Estimates, from a fitted model

ML-estimated band gap [eV]
CdZn4O4S is 2.62
Ba0.95Mn0.05Si2 is 0.94
K4Te3WS14 is 2.02
Sr2BaCu2(SO)2 is 2.70
RbP (rubidium monophosphide) (#225) is 1.30
Fe0.94Pb0.06Cl2 is 3.63
SmAl(SbO4)2 is 3.81
Sr0.25Ba0.75Zn7O8 is 3.16
Tm0.83Lu0.17VO4 is 3.68
MgZnSi2P4 is 2.17
SiTeOs is 0.97
Cd0.7Hg0.3TeBr is 2.02
CeInO3 is 2.69
GaSb0.1As0.9 is 1.13
Cs3Sb0.3Bi1.7Cl9 is 2.99
C3.8Ir0.2H2BS3 is 2.05
K1.8Cs0.2AuAsS4 is 2.11
Dy2ZnO4 is 4.51
NaInGe2Se6 is 2.23
Ba2As1.13Bi0.87Se5 is 1.23
Cs2TiCu2O4 is 2.76
CoGaTe is 0.87
TbNaAs2S6 (P-1) is 2.12
Al0.8Ga0.43As0.57P0.2 is 1.46
Mn0.9Co0.1Ge2Te4 is 0.62
Be2Sn2As3P is 1.27
Ag2Te0.1S0.9 is 0.95
CrIn0.03Bi0.97O3 is 1.56
Sm0.03Eu0.97BiW2O9 is 3.71
Y2Sn2Se7 is 1.08
TlHoS2 (P63/mmc) is 2.04
K2EuSnS4 is 2.19